Machine-learning estimates, not calculations

Within ML-predicted DFT-HSE06, the Ni-Zr pair (Ni_i–Zr_Hf) in o-HfO2 (space group Pca21) (remark: shallow levels aren't counted) is found to have a (2−/1−) level relative to the valence band maximum of 5.36 eV.